Machine-learning estimates, not calculations

Compound & Space group & System & Theory & Remark & Result \\
\hline
alpha-Al2O3 & R-3c, rhombohedral & defect pair of cadmium at the aluminum position and magnesium at the aluminum position & ML-estimated hybrid DFT (HSE06) & shallow levels aren't counted & E_c − ε(−1/−2) 6.4 eV \\
wurtzite AlN & - & defect pair of germanium at the aluminum position and tin at the aluminum position & estimated hybrid DFT (HSE06) & shallow levels aren't counted & E_c − ε(0/−2) 0.68 eV \\